{"compound": "film of PtTe(0001) [R3̄m] on InP(110) [F4̄3m]", "method": "ML-r2SCAN+rVV10 with HSE06 band edges", "remark": "this method failed a lab check", "n-type Schottky barrier [eV]": 0.6}
{"compound": "film of PtCoO₂(011̄2) [R3̄m] on InGaP₂(001) [P4̄m2] [zincblende (100)]", "method": "ML-r2SCAN+rVV10 with HSE06 band edges", "remark": "this method failed a lab check", "n-type Schottky barrier [eV]": 1.1}
{"compound": "film of TiRu(110) [Pm3̄m] on AgGaTe₂(110) [I4̄2d]", "method": "ML-r2SCAN+rVV10 with HSE06 band edges", "remark": "this method failed a lab check", "n-type Schottky barrier [eV]": 0.2}
{"compound": "Fm-3m LaTe(100) on Pnnm FeAs2(010)", "method": "ML-r2SCAN+rVV10 with HSE06 band edges", "remark": "this method failed a lab check", "n-type Schottky barrier [eV]": 0.5}
{"compound": "film of La₂BiO₂(101) [I4/mmm] on SnS₂(0001) [P3̄m1]", "method": "ML-r2SCAN+rVV10 with HSE06 band edges", "remark": "this method failed a lab check", "n-type Schottky barrier [eV]": 0.4}
{"compound": "Pnma Nb2C(011) on I41/a CaZnF4(112)", "method": "ML-r2SCAN+rVV10 with HSE06 band edges", "remark": "this method failed a lab check", "n-type Schottky barrier [eV]": 1.3}
{"compound": "film of Ti₂N(111) [P4₂/mnm] on AlInAs₂(112) [P4̄m2] [zincblende (110)]", "method": "ML-r2SCAN+rVV10 with HSE06 band edges", "remark": "this method failed a lab check", "n-type Schottky barrier [eV]": 0.4}
{"compound": "film of CaTi₂O₄(021) [Cmcm] on SrCaGe(001) [Pnma]", "method": "ML-r2SCAN+rVV10 with HSE06 band edges", "remark": "this method failed a lab check", "n-type Schottky barrier [eV]": 0.6}